Throughout this document, values are a machine-learned model's estimates of what the named functional would produce, not calculations or measurements. Some random noise has been added.

When the Mo(110)/polar orthorhombic hafnia-type ZrO2(210) interface after the addition of an amount of P equivalent to 1/3 ML (remark: this method failed a lab check: a work of adhesion's change between two substrates) is treated with ML-predicted r2SCAN+rVV10, the relaxed work of separation (cost per unit area of detaching the film, with the impurity on the more favourable face) is 0.98 J/m².
The ML-predicted r2SCAN value of the segregation energy (negative when the best interface site is more stable than a site inside the semiconductor) for interstitial Sc sitting between the Zr5Ge3 (Mn5Si3 type) film and the Ge(110) surface (remark: an idealized interface) is -2.3 eV.
The ML-predicted HSE06 data give the neutral-state binding energy for the Co_Ge substitutional defect immediately neighbouring W on the Ge sublattice in Ge as 1.3 eV.
Within the ML-predicted HSE06 approximation, the complex binding energy (sum of the two neutral formation energies minus that of the neutral pair) for the Cl_O substitutional defect in the first coordination shell of an extra F atom between lattice sites in CeO2 takes the value 2.2 eV.
Within ML-predicted HSE06, the pairwise binding energy for the nearest-neighbour configuration of substitutional Te on the O site and P on the O sublattice in quartz-type GeO2 (remark: all defects neutral) comes to 0.6 eV.
The table lists the ML-predicted r2SCAN relaxed film-substrate work of separation for NiAl(110) on ZrSi(111) (FeB structure) with 13.0 atoms of Cl per square nanometre between them (remark: not checked against measurements) as 0.9 J/m².
For the Mg-on-Si substitution located at the Si(110)/Pb boundary (remark: an idealized interface), ML-predicted r2SCAN gives the bulk-to-interface transfer energy (dopant energy at the best interface site minus that in the semiconductor) as -2.5 eV.
